# Neural-network predictions for possibly hypothetical materials (not calculations)

According to ML-DFT-r2SCAN, BaNi(CO3)Cl2 [P63/m] has a G of 26.8 GPa. According to ML-r2SCAN+rVV10, amorphous Ge10Sb25Se40Te25 (remark: a learned potential made the glass) has a ΔEf of -0.11 eV atom⁻¹.